Q: What does ML-DFT (r2SCAN) give for orthorhombic Ba3MgAlSi4Ir2Au in Pmm2?
A: The lowest plasma frequency is 1.64 eV.